Rough figures, taken from calculations and perturbed at random

{"compound": "carbon (C)", "space_group": "Fd-3m", "system": "complex formed by a substitutional Ge atom and a substitutional S atom (Ge_C–S_C)", "method": "approximate hybrid DFT (HSE06)", "association energy (isolated defects minus complex) for Fermi level in the middle of the gap [eV]": -0.69}
{"compound": "monoclinic hafnium oxide", "space_group": "P21/c", "system": "complex formed by a substitutional C impurity at the O site and a substitutional S impurity at the O site (C_O–S_O)", "method": "approximate hybrid DFT (HSE06)", "remark": "a level of C_O–S_O may be missing", "association energy (isolated defects minus complex) for neutral pair from neutral constituents [eV]": 2.05}
{"compound": "zinc-blende GaAs", "space_group": "F-43m", "system": "As on Ga's site next to B on Ga's site", "method": "approximate hybrid DFT (HSE06)", "association energy (isolated defects minus complex) for As_Ga[2+] + B_Ga[0] -> (As_Ga–B_Ga)[2+] [eV]": 0.11}
{"compound": "rhombohedral yttrium oxyfluoride", "space_group": "R-3m", "system": "vacancy-assisted diffusion of substitutional Be on Y sites, 4- charge state", "method": "approximate DFT (r2SCAN)", "remark": "The guest and the vacancy have formal charges of one sign, so they may repel, and be kept together only by the definition; The lowest form's or the saddle's largest moves, in the smaller cell and then in HSE06, add up to over 0.8 Å, so HSE06's value is less sure", "(0 0 1) in-plane migration barrier [eV]": 2.82}
{"compound": "ZnS", "space_group": "F-43m", "system": "Na migration by the interstitial mechanism, zinc-blende, charge +1", "method": "approximate DFT (r2SCAN)", "migration barrier in all three dimensions [eV]": 0.53}
{"compound": "fluorite calcium fluoride", "system": "substitutional Na impurity at the Ca site (Na_Ca)", "method": "approximate hybrid DFT (HSE06)", "(0/-) acceptor level above the valence band [eV]": 1.36}
{"compound": "m-zirconia", "system": "complex formed by a substitutional C impurity at the O site and a substitutional Ca impurity at the Zr site (C_O–Ca_Zr)", "method": "approximate hybrid DFT (HSE06)", "remark": "C_O(+6) may not be converged; the host may rearrange around Ca_Zr(0)", "association energy (isolated defects minus complex) for Fermi level at the host's own trapped hole's level [eV]": 0.86}
{"compound": "4H-silicon carbide", "space_group": "P63mc", "system": "complex formed by a substitutional As impurity at the Si site and Si on the C site (As_Si–Si_C)", "method": "approximate hybrid DFT (HSE06)", "remark": "As_Si–Si_C(+1) can rearrange into a lower defect; As_Si–Si_C can rearrange into a lower defect", "(+/-) transition level above the valence band [eV]": 2.94}
{"compound": "alpha-Al2O3", "space_group": "R-3c", "system": "Zn on Al's site next to Zn on Al's site", "method": "approximate hybrid DFT (HSE06)", "(+/0) donor level below the conduction band [eV]": 7.61}
{"compound": "hexagonal lanthanum oxide", "system": "complex formed by a substitutional Ge impurity at the La site and a substitutional Hf impurity at the La site (Ge_La–Hf_La)", "method": "approximate hybrid DFT (HSE06)", "remark": "the host may rearrange around Ge_La–Hf_La(0); a level of Hf_La(0) may be missing", "association energy (isolated defects minus complex) for neutral pair from neutral constituents [eV]": 2.44}
{"compound": "rock-salt magnesium oxide", "space_group": "Fm-3m", "system": "Au hopping between interstitial positions, 1+ charge state", "method": "approximate DFT (r2SCAN)", "migration barrier in all three dimensions [eV]": 0.68}
{"compound": "diamond-cubic Ge", "space_group": "Fd-3m", "system": "C on Ge's site next to Sb on Ge's site", "method": "approximate hybrid DFT (HSE06)", "association energy (isolated defects minus complex) for C_Ge[0] + Sb_Ge[+] -> (C_Ge–Sb_Ge)[+] [eV]": -0.25}
{"compound": "anatase TiO2", "space_group": "I41/amd", "system": "Nb on Ti's site next to Y on Ti's site", "method": "approximate hybrid DFT (HSE06)", "remark": "the host may rearrange around Nb_Ti–Y_Ti(+2)", "(2+/+) double donor level above the valence band [eV]": 0.08}
{"compound": "alpha-quartz SiO2", "space_group": "P3221", "system": "C on O's site next to C on Si's site", "method": "approximate hybrid DFT (HSE06)", "association energy (isolated defects minus complex) for C_O[+] + C_Si[0] -> (C_O–C_Si)[+] [eV]": 4.25}
{"compound": "bulk 2H-tungsten diselenide", "space_group": "P63/mmc", "system": "Zn hopping between interstitial positions, neutral charge state", "method": "approximate DFT (r2SCAN)", "(0 0 1) in-plane migration barrier [eV]": 1.44}
{"compound": "wurtzite gallium nitride", "system": "complex formed by a substitutional Li impurity at the Ga site and a substitutional Mg impurity at the Ga site (Li_Ga–Mg_Ga)", "method": "approximate hybrid DFT (HSE06)", "remark": "the host may rearrange around Li_Ga–Mg_Ga(0)", "association energy (isolated defects minus complex) for Li_Ga[0] + Mg_Ga[0] -> (Li_Ga–Mg_Ga)[0] [eV]": 0.74}
{"compound": "IGZO (InGaZnO4)", "space_group": "P2/m", "system": "complex formed by a substitutional N impurity at the O site and an O vacancy defect (N_O–Vac_O), compositionally ordered alloy", "method": "approximate hybrid DFT (HSE06)", "remark": "the host may rearrange around N_O–v_O(+7); N_O–v_O(+7) may not be converged; N_O–v_O(+6) may not be converged", "(7+/6+) transition level above the valence band [eV]": 0.56}
{"compound": "silicon-I", "system": "complex formed by a substitutional Pt atom and a lattice vacancy (Pt_Si–Vac_Si)", "method": "approximate hybrid DFT (HSE06)", "association energy (isolated defects minus complex) for Pt_Si[-] + Vac_Si[-] -> (Pt_Si–Vac_Si)[2-] [eV]": 4.1}
{"compound": "hafnon (hafnium silicate)", "system": "O vacancy defect (Vac_O)", "method": "approximate hybrid DFT (HSE06)", "(2+/0) transition level above the valence band [eV]": 3.42}
{"compound": "beta-gallium oxide", "system": "complex formed by a Ga vacancy defect and an O vacancy defect (Vac_Ga–Vac_O)", "method": "approximate hybrid DFT (HSE06)", "remark": "v_Ga–v_O can rearrange into a lower defect; v_Ga can rearrange into a lower defect", "association energy (isolated defects minus complex) for Vac_Ga[3-] + Vac_O[2+] -> (Vac_Ga–Vac_O)[-] [eV]": 3.71}
{"compound": "hcp cobalt", "space_group": "P63/mmc", "system": "vacancy-assisted diffusion of substitutional Mg on Co sites", "method": "approximate DFT (r2SCAN)", "migration barrier in all three dimensions [eV]": 0.94}
{"compound": "ordered ferroelectric Hf0.5Zr0.5O2", "space_group": "Pc", "system": "Sb hopping between interstitial positions, 1- charge state", "method": "approximate DFT (r2SCAN)", "remark": "In r2SCAN a form with the displaced host atom further from the guest, or the host further rearranged, lies up to 0.4 eV below the lowest compact form", "ΔE_m ([0 0 1] direction) [eV]": 1.3}
{"compound": "wurtzite aluminum nitride", "system": "complex formed by a substitutional Ca impurity at the Al site and an Al vacancy defect (Ca_Al–Vac_Al)", "method": "approximate hybrid DFT (HSE06)", "remark": "Ca_Al–v_Al(+1) can rearrange into a lower defect; the host may rearrange around Ca_Al–v_Al(+1); the host may rearrange around Ca_Al–v_Al(0); Ca_Al–v_Al can rearrange into a lower defect", "(+/0) donor level above the valence band [eV]": 0.6}
{"compound": "tetragonal SrTiO3", "space_group": "I4/mcm", "system": "La on Sr's site next to La on Sr's site", "method": "approximate hybrid DFT (HSE06)", "remark": "sensitive to the host's soft mode; the perfect host can distort, which the reference lacks", "association energy (isolated defects minus complex) for La_Sr[+] + La_Sr[+] -> (La_Sr–La_Sr)[2+] [eV]": -0.19}